Estimated by a model fitted to DFT

formula; case; theory; neutral complex dissociation energy [eV]
4H-SiC; Nb_Si-P_Si pair; ML-estimated HSE06; 1.21